Task: estimate the ML-HSE06 + spin-orbit coupling result for the GaSb/Al0.625Ga0.375Sb interface, strained to In0.1875Ga0.8125Sb (001) (remark: this method failed a lab check).
Answer: valence band discontinuity ΔEv (positive if higher in GaSb) 0.32 eV

Task: estimate the ML-r2SCAN result for (Ti,Dy)Ox-inserted amorphous SiO2/HfO2 (inserted cations: 75% Ti, 25% Dy) (remark: a learned potential made the glass; this method failed a lab check; the HfO2 is largely crystalline).
Answer: ΔVth -0.125 V